Surrogate-model predictions

At the surrogate HSE06 level, the Cu_Si-F_i pair in silicon shows a binding energy (positive if they attract) (Cu_Si(-1) + F_i(+1) → Cu_Si–F_i(0)) of 1.24 eV.
At the estimated HSE06 level, La on Ga's site next to Mo on Ga's site in β-Ga2O3 (C2/m) shows a stabilization energy of the pair in La_Ga(0) + Mo_Ga(+2) → La_Ga–Mo_Ga(+2) of 0.09 eV.
At the ML-HSE06 level, the Cl_C-Be_i complex in 4H-SiC (P63mc) shows a binding energy (positive if they attract) (Cl_C(+3) + Be_i(+2) → Cl_C–Be_i(+5)) of -2.45 eV.
According to ML-HSE06, the N_Ge-Li_i complex in germanium has a complex binding energy for total charge 0 of 0.98 eV.
At the ML-HSE06 level, the 1NN complex of an extra Mn atom between lattice sites with a single Cl atom replacing N in wurtzite AlN (P63mc) shows a binding energy for Cl_N(+1) + Mn_i(0) → Cl_N–Mn_i(+1) of 0.96 eV.
According to ML-predicted HSE06, nitrogen on the boron site beside substitutional fluorine on the nitrogen sublattice in bulk hexagonal BN has an association energy for F_N(+1) + N_B(0) → F_N–N_B(+1) of 3.35 eV.
According to surrogate HSE06, the Cl_O-Zn_i pair in wurtzite ZnO has a binding energy for E_F pinned at the valence band's top of -1.07 eV.
At the surrogate HSE06 level, the As_Si substitutional defect with substitutional Be on the Hf site as its nearest neighbour in hafnon, HfSiO4 shows a binding energy of the neutral pair of 4.95 eV.
At the ML-HSE06 level, a nearest-neighbor pair of a vacancy on the Te site and B substituting for Cd in cubic CdTe shows a stabilization energy of the pair in B_Cd(+1) + v_Te(0) → B_Cd–v_Te(+1) of 0.05 eV.
According to ML-HSE06, Na occupying one Hf site directly beside Ca occupying one Hf site in baddeleyite-type HfO2 has a binding energy (positive if they attract) (Ca_Hf(-2) + Na_Hf(-1) → Ca_Hf–Na_Hf(-3)) of 0.48 eV.
According to ML-estimated HSE06, a Re_Ga substitution paired with a H_i interstitial in wurtzite GaN has a binding energy (positive if they attract) (Re_Ga(0) + H_i(-1) → Re_Ga–H_i(-1)) of 1 eV.
At the ML-HSE06 level, a complex of one Zn atom in place of a host Y atom and Si at a site normally held by Y at nearest-neighbour separation in cubic Y2O3 (Ia-3) shows a binding energy of the complex formed via Si_Y(+1) + Zn_Y(0) → Si_Y–Zn_Y(+1) of 0.95 eV.
According to estimated HSE06, Hf on Ce's site next to interstitial H in ceria (CeO2) (Fm-3m) has a binding energy associated with Hf_Ce(0) + H_i(+1) → Hf_Ce–H_i(+1) of 0.4 eV.
According to surrogate HSE06, a complex of an extra, interstitial lithium atom and an extra, interstitial nitrogen atom in SiGe, ordered as zinc blende (the real alloy is random) has a binding energy (positive if they attract) (Li_i(+1) + N_i(0) → Li_i–N_i(+1)) of 0.47 eV.
According to ML-estimated HSE06, P on the O sublattice in the first coordination shell of Na on the Si sublattice in α-quartz SiO2 has a binding energy of the pair in charge state +1 of 7.17 eV.
According to ML-HSE06, Y in place of one Al atom next to a Na atom at an interstitial site in alpha-Al2O3 has a charge-neutral pair binding energy of 0.52 eV.
According to estimated HSE06, Ti at an In site beside substitutional S on the O sublattice in bixbyite In2O3 has a binding energy (positive if they attract) (S_O(+6) + Ti_In(+1) → S_O–Ti_In(+7)) of -0.92 eV.
At the ML-estimated HSE06 level, a N atom occupying a S site beside substitutional F on the S sublattice in 2H-WS2 shows a pair binding energy for a Fermi level at the valence band's top of 0.69 eV.
According to estimated HSE06, a N atom occupying an O site next to a Cl_i interstitial in zircon (ZrSiO4) has a binding energy for E_F pinned at the valence band's top of -1.62 eV.
According to ML-predicted HSE06, the nearest-neighbour configuration of the C-on-La substitution and Y on the La sublattice in hexagonal La2O3 (P-3m1) has a reaction energy gain for C_La(+1) + Y_La(0) → C_La–Y_La(+1) of 0.38 eV.
At the ML-estimated HSE06 level, the first-neighbour pair formed by B occupying one Ge site and a single F atom replacing O in α-quartz GeO2 (P3121) shows a binding energy (positive if they attract) (B_Ge(-1) + F_O(+1) → B_Ge–F_O(0)) of 2.16 eV.
At the ML-HSE06 level, an In_Zr substitution next to tungsten in place of one zirconium atom in baddeleyite (ZrO2) shows a binding energy evaluated at the conduction band's bottom of -0.11 eV.
According to ML-predicted HSE06, the 1NN complex of one Cl atom in an interstitial position with Y substituting for Sn in litharge-type SnO has a binding energy for Y_Sn(+1) + Cl_i(-1) → Y_Sn–Cl_i(0) of 0.63 eV.
At the estimated HSE06 level, Lu in place of one In atom next to substitutional Nb on the In sublattice in InGaZnO4 (P2/m) (an ordered alloy) shows a binding energy evaluated at the valence band's top of 0.12 eV.
According to estimated HSE06, Mg on Sn's site next to Si on Sn's site in rutile SnO2 has a binding energy of the pair in charge state 0 of 0.93 eV.
According to estimated HSE06, Al on C's site next to interstitial K in diamond has a binding energy, neutral complex from neutral partners of 5.68 eV.
At the ML-HSE06 level, the Sn_La-N_i complex in rhombohedral LaAlO3 (R-3c) shows a stabilization energy of the pair in Sn_La(+1) + N_i(+2) → Sn_La–N_i(+3) of 0.5 eV.
According to ML-predicted HSE06, a complex of interstitial Ni and a single Hf atom replacing Cu at nearest-neighbour separation in cuprite Cu2O has an energy lowering upon pairing, Hf_Cu(0) + Ni_i(0) → Hf_Cu–Ni_i(0) of 0.44 eV.
According to estimated HSE06, the Cl_N-F_i pair in Si2N2O (Cmc21) has a defect-pair binding energy for Cl_N(-1) + F_i(-1) → Cl_N–F_i(-2) of 1.33 eV.
According to ML-predicted HSE06, the Ag_In-Si_P complex in zinc-blende InP has a binding energy when E_F lies at the valence band's top of 0.98 eV.
At the ML-predicted HSE06 level, As on O's site next to Ga on Ti's site in tetragonal SrTiO3 shows a neutral complex dissociation energy of 2.11 eV.
According to ML-estimated HSE06, the Ca_Ti substitutional defect directly beside Sc on the Ti sublattice in rutile TiO2 has an energy lowering upon pairing, Ca_Ti(0) + Sc_Ti(-1) → Ca_Ti–Sc_Ti(-1) of 0.23 eV.